Ba3Mn2O7 [Fmm2], evaluated at temperature T = 300 K / ML-r2SCAN meta-GGA / κL (isotopically pure): 5 W/m·K
Rb2NaScBr6 [Fm-3m] / ML-r2SCAN+rVV10 / bulk modulus: 23 GPa
V8Zn [I4/mmm], (1 1 2) face / ML-r2SCAN meta-GGA / work function φ: 3.9 eV
PbSiO3 [P4mm] / ML-r2SCAN meta-GGA / low-frequency dielectric constant: 23
rhombohedral LaAlO3(10-14) covered by CaZnF4(001) / ML-r2SCAN+rVV10 with HSE06 band edges / VBM of CaZnF4 relative to LaAlO3: -2.7 eV
Li in hcp Co at 750 K / ML-r2SCAN meta-GGA / grain boundary segregation free energy: -0.2 eV
Ag2TlGaS4 [I-4] / ML-HSE06 with spin-orbit coupling where it matters, over all directions / conduction-band effective mass: 0.15 m0
RhIn/AlGaN2(0001) metal-semiconductor junction / ML-r2SCAN with HSE06 band edges (remark: this method failed a lab check) / electron injection barrier: 1.5 eV
I-42m Cu2HgGeS4(001) on Fm-3m Li2O(111) / ML-r2SCAN+rVV10 with HSE06 band edges / VBM of Cu2HgGeS4 relative to Li2O: 1.0 eV
amorphous Sn83Al11P6 oxide / ML-r2SCAN+rVV10 (remark: a learned potential made the glass) / E_form: -1.9 eV/atom
amorphous Si0.29C0.53N0.1H0.08 (ρ = 3.048 g/cm³) / ML-r2SCAN+rVV10 (remark: a learned potential made the glass) / E_form: 0.2 eV/atom
K0.5Ag0.5NbO3/KNbO3 heterostructure on a (001) La0.5Bi0.5Al0.5Sc0.5O3 substrate / an ML model of a dielectric-dependent hybrid + SOC (remark: this method failed a lab check) / VBM of K0.5Ag0.5NbO3 relative to KNbO3: 0.5 eV
Pnma SnSe(100) on Fdd2 Ag2O3(110) / ML-r2SCAN+rVV10 with HSE06 band edges / VBM of SnSe relative to Ag2O3: 1.1 eV
amorphous Al51Zr49 oxynitride with 32% N / ML-r2SCAN+rVV10 (remark: a learned potential made the glass) / Young's modulus of elasticity: 155 GPa
1L α-In2Se3 (tetrahedral In down)/In(001) interface / ML-r2SCAN+rVV10 / Wad (unrelaxed): 0.3 J/m2
amorphous As43Te33Se24 / ML-r2SCAN+rVV10 (remark: a learned potential made the glass) / Young's modulus of elasticity: 18 GPa
RaSiO3 [P21/c] / ML-r2SCAN meta-GGA / formation enthalpy: -3.2 eV/atom
AlGaN (62.5% Al)/InAlN (37.5% In) heterostructure on a (0001) Al0.5Ga0.5N substrate / ML-HSE06 + SOC (remark: this method failed a lab check) / CBM of In0.375Al0.625N relative to Al0.625Ga0.375N: -1.2 eV
AlGaO [I4/mmm] / ML-r2SCAN meta-GGA / estimated electronic band gap: 0.0 eV
amorphous Si0.54Sc0.36Ta0.1O0.97N0.6 / ML-r2SCAN meta-GGA (remark: a learned potential made the glass) / E_form: -2.4 eV/atom
Ca3Zr4Ga4RePt8 [I-43m], neutral Ga vacancy defect, gallium chemical potential at its upper limit / ML-r2SCAN meta-GGA / E_f: 2.9 eV
Sr6CaHf(LaO3)6 [P312], La vacancy / ML-HSE06 hybrid DFT (remark: further charges may be stable) / trap level Et − Ev (+/0): 0.9 eV
Ag16Hg7PdSi8Se24S8 [Cm] / ML-HSEsol / estimated electronic band gap: 0.9 eV
Ti3ZrC4N2 [P63/mmc], (10-16) face / ML-r2SCAN meta-GGA / work function φ: 3.7 eV
film of Pb(001) on scheelite-type PbWO4(101) / ML-r2SCAN+rVV10 with HSE06 band edges / electron injection barrier: 1.8 eV
Zr4Mo3Co [R-3m], (20-25) face / ML-r2SCAN meta-GGA / surface energy γ: 2.2 J/m2
NdMoO4Br [P-1], interstitial H / ML-r2SCAN with HSE06 band edges (remark: further charges may be stable; 4f levels left out) / trap level Et − Ev (+/0): 1.9 eV
LiMnFe2CoPdO9 [Imma] / ML-r2SCAN+U and HSE06 / high-frequency dielectric constant: 6.1
Na2SrZn2S4 [Cm] / ML-r2SCAN meta-GGA / estimated electronic band gap: 2.6 eV
In0.1875Al0.4375Ga0.375As0.375Sb0.625/In0.6875Ga0.3125P0.3125Sb0.6875 heterostructure on a (110) GaSb substrate / ML-HSE06 + SOC (remark: this method failed a lab check) / VBM of In0.1875Al0.4375Ga0.375As0.375Sb0.625 relative to In0.6875Ga0.3125P0.3125Sb0.6875: -0.2 eV
Ba4SrF10 [I4/m] / ML-r2SCAN meta-GGA / conduction-band effective mass: 0.6 m0
Bi6TeO12 [P-1] / ML-r2SCAN meta-GGA / r2SCAN high-frequency relative permittivity: 5.4